# Values estimated by a neural network for possibly hypothetical materials

ML-r2SCAN with HSE06's shift gives glassy Se-Zn-Ge-Cr (10 at.% Zn, 8 at.% Ge and 6 at.% Cr, balance Se) (remark: a learned potential made the glass; this method failed a lab check) a predicted optical gap E_opt from Tauc extrapolation of 1.45 eV. ML-r2SCAN with HSE06's shift predicts that glassy Ta-Sc-Si-O (cation ratio Ta:Sc:Si = 60:21:19) (remark: a learned potential made the glass; this method failed a lab check) has a predicted optical gap E_opt from Tauc extrapolation of 4.91 eV. ML-r2SCAN with HSE06's shift gives glassy Te-Ge (5 at.% Ge, balance Te) (remark: a learned potential made the glass; this method failed a lab check) a predicted optical gap E_opt from Tauc extrapolation of 0.49 eV. ML-r2SCAN with HSE06's shift gives glassy Sn-Ga-O (cation ratio Sn:Ga = 73:27) (remark: a learned potential made the glass; this method failed a lab check) a predicted optical gap E_opt from Tauc extrapolation of 2.33 eV. ML-r2SCAN with HSE06's shift gives glassy S-Te-Ag (37 at.% Te and 24 at.% Ag, balance S) (remark: a learned potential made the glass; this method failed a lab check) a predicted optical gap E_opt from Tauc extrapolation of 0.53 eV. ML-r2SCAN with HSE06's shift predicts that glassy Sb-Se-Ge (30 at.% Se and 19 at.% Ge, balance Sb) (remark: a learned potential made the glass; this method failed a lab check) has a predicted optical gap E_opt from Tauc extrapolation of 0.34 eV. ML-r2SCAN with HSE06's shift gives glassy Sn-Ca-O (cation ratio Sn:Ca = 50:50) (remark: a learned potential made the glass; this method failed a lab check) a predicted optical gap E_opt from Tauc extrapolation of 3.24 eV. ML-r2SCAN with HSE06's shift predicts that glassy Si-Ta-La-Hf-O (cation ratio Si:Ta:La:Hf = 84:7:6:3) (remark: a learned potential made the glass; this method failed a lab check) has a predicted optical gap E_opt from Tauc extrapolation of 5.98 eV.